Machine-learning estimates, not calculations

When TaMoN (001) on top of niobium diantimonide (001) is calculated with estimated r2SCAN+rVV10, the ideal work of separation (W_sep) is 1.98 J/m^2.

When Pd(111) on Nb-ended NbB2(0001) (aluminium diboride structure) is calculated with estimated r2SCAN+rVV10 (remark: this method has passed no lab check, and failed one on pairs that react), the separation work is 5.56 J/m^2.

When Fm-3m ScB12(110) on Pm-3n Cr3Si(110) is calculated with estimated r2SCAN+rVV10, the ideal work of separation (W_sep) is 6.09 J/m^2.

When tin monoxide (001) on top of zinc thiogallate (100) is calculated with estimated r2SCAN+rVV10, the ideal work of separation (W_sep) is 0.27 J/m^2.

We ran estimated r2SCAN+rVV10 on CuAu (101) bonded to hafnium nitride (110) (remark: this method has passed no lab check, and failed one on pairs that react) and found that its separation work is 3.03 J/m^2.

When Ga2AsP (112) [zincblende (110)] on top of potassium hydride (110) is calculated with estimated r2SCAN+rVV10, the ideal work of separation (W_sep) is 1.26 J/m^2.

When copper niobium selenide (100) on top of titanium dioxide (112) [I41/amd] is calculated with estimated r2SCAN+rVV10, the ideal work of separation (W_sep) is 0.5 J/m^2.

We ran estimated r2SCAN+rVV10 on Pm-3m Ti3AlC(111) on C2/m Ni3Sn4(001) and found that its ideal work of separation (W_sep) is 3.16 J/m^2.

When Cmcm CaAg(111) on P63/mmc Os(0001) is calculated with estimated r2SCAN+rVV10, the ideal work of separation (W_sep) is 2.92 J/m^2.

When potassium lutetium sulfide (0001) on top of SrIn2P2 (0001) is calculated with estimated r2SCAN+rVV10, the ideal work of separation (W_sep) is 0.33 J/m^2.

When Fm-3m GdSb(100) on P6/mmm TiB2(10-12) is calculated with estimated r2SCAN+rVV10, the ideal work of separation (W_sep) is 2.46 J/m^2.

We ran estimated r2SCAN+rVV10 on thallium(I) oxide (0001) on top of Zr2N2S (0001) and found that its ideal work of separation (W_sep) is 0.65 J/m^2.

We ran estimated r2SCAN+rVV10 on copper (111) on top of magnesium fluoride (100) (remark: this method failed a lab check: work of separation) and found that its ideal work of separation (W_sep) is 0.36 J/m^2.

We ran estimated r2SCAN+rVV10 on monoclinic molybdenum ditelluride (001) on top of lead telluride (110) (remark: this method failed a lab check: work of separation) and found that its ideal work of separation (W_sep) is 0.38 J/m^2.

We ran estimated r2SCAN+rVV10 on HfRu (111) on top of Ta2AlC (0001) and found that its ideal work of separation (W_sep) is 5.09 J/m^2.

When I4/mmm TiH2(112) on Cmcm YGe3(010) is calculated with estimated r2SCAN+rVV10, the ideal work of separation (W_sep) is 2.32 J/m^2.